According to ML-r²SCAN with HSE06 band edges, a Ti$_2$Ga$_3$ contact to SiGe (110) (remark: this method failed a lab check) has an n-type Schottky barrier height of 0.56 eV.

According to ML-r²SCAN with HSE06 band edges, a CaBi$_2$ contact to InP (001) (remark: this method failed a lab check) has an n-type Schottky barrier height of 0.12 eV.

According to ML-r²SCAN with HSE06 band edges, TiRu on 4H-SiC(0001) (remark: this method failed a lab check) has an n-type Schottky barrier height of 1.34 eV.

At the ML-r²SCAN with HSE06 band edges level, a Nb$_6$C$_5$ contact to Si (111), with S segregation (remark: this method failed a lab check) shows an n-type Schottky barrier height of 0.31 eV.

According to ML-r²SCAN with HSE06 band edges, ZrNi2Ga on AlGaN2(000-1) (remark: this method failed a lab check) has an n-type Schottky barrier height of 2.08 eV.

At the ML-r²SCAN with HSE06 band edges level, a WP$_2$ contact to Ge (001) (remark: this method failed a lab check) shows an n-type Schottky barrier height of 0.56 eV.

According to ML-r²SCAN with HSE06 band edges, a Ta$_2$AlC contact to F-terminated diamond (110) (remark: this method failed a lab check) has an n-type Schottky barrier height of 0.95 eV.

According to ML-r²SCAN with HSE06 band edges, a RuAl contact to InGaP$_2$ (001) (remark: this method failed a lab check) has an n-type Schottky barrier height of 0.86 eV.